ML estimates for real and hypothetical materials (not calculations):

GaNbO₄ (P2₁/c, monoclinic), F-for-O substitution (F_{O}); ML-r2SCAN with HSE06 band edges (remark: further charges may be stable); donor level (+1/0) above E_v 3.4 eV
InAlN (In content 25%)/ZnO heterojunction on Cd₀.₂₅Zn₀.₇₅O(0001); ML-HSE06 + spin-orbit coupling (remark: this method failed a lab check); VBO (In₀.₂₅Al₀.₇₅N − ZnO) -0.2 eV